Values estimated by a neural network (not calculations).

At the ML-RPBE level, the cerium monosulfide(1 0 0) surface (Fm-3m) shows an adsorption energy of H by RPBE of 0.24 eV.
At the ML model of the study of adsorption in HSE06 (starting from r2SCAN's structures) level, the BaMgIn8Sn5(0 1 1) surface (Pmmm) shows an adsorption energy of H by HSE06 of 0.18 eV.
At the ML-BEEF-vdW, on RPBE's structures level, the Sc3In2B4(3 1 0) surface (C2/m) shows an adsorption energy of OH by BEEF-vdW of -1.85 eV.
According to ML-r2SCAN, the P3Ru4Si(11-20) surface (R-3m) has an adsorption energy of CO by r2SCAN of -1.72 eV.
At the ML-RPBE level, the Ti8Al6Fe5Co5(1 0 0) surface (P4mm) shows an adsorption energy of S by RPBE of -3.06 eV.
According to an ML model of the study of adsorption in HSE06 (starting from r2SCAN's structures), the zinc tin antimonide(0 0 1) surface (I-42d) has an adsorption energy of CO by HSE06 of -0.26 eV.
According to ML-RPBE, the TiTaNb2(1 0 0) surface (Fm-3m) has an adsorption energy of N by RPBE of -2.65 eV.
At the ML model of the study of adsorption in HSE06+D4 (starting from r2SCAN's structures) level, the Sc4InSb3(0001) surface (P6_3/mmc) shows an adsorption energy of H by HSE06+D4 of -0.92 eV.
At the ML-RPBE level, the Pt3S2O2(0001) surface (P-3) shows an adsorption energy of OH by RPBE of 0.96 eV.
According to ML-RPBE, the Ca4Pd3Ga(1 1 0) surface (P4/mmm) has an adsorption energy of H by RPBE of -0.45 eV.
At the ML model of the study of adsorption in HSE06 (starting from r2SCAN's structures) level, the Nb2SiC(0 0 1) surface (Cm) shows an adsorption energy of H2O by HSE06 of -0.76 eV.
According to an ML model of the study of adsorption in HSE06+D4 (starting from r2SCAN's structures), the La2Ni3AgGa4(0 0 1) surface (P-4m2) has an adsorption energy of O by HSE06+D4 of -1.91 eV.
According to an ML model of the study of adsorption in HSE06 (starting from r2SCAN's structures), the Pd3Tl(1 1 1) surface (Pm-3m) has an adsorption energy of H by HSE06 of -0.71 eV.
At the ML-r2SCAN level, the (101) surface of FrKN4 (I41/amd) shows an adsorption energy of H by r2SCAN of -0.08 eV.
At the ML-r2SCAN level, the SrCu9Au4(1 0 0) surface (I4/mcm) shows an adsorption energy of H by r2SCAN of -0.33 eV.
At the ML-r2SCAN level, the In3Fe9Cu(1 2 -2) surface (P1) shows an adsorption energy of O by r2SCAN of -0.90 eV.